Properties predicted by machine learning for possibly hypothetical materials

When Ga2NiIr2 (C2/m) is calculated with ML-r2SCAN, the formation energy per atom is -0.32 eV atom⁻¹.
When RuCoCaGe2 (I-4m2) is calculated with ML-r2SCAN, the formation energy per atom is -0.46 eV atom⁻¹.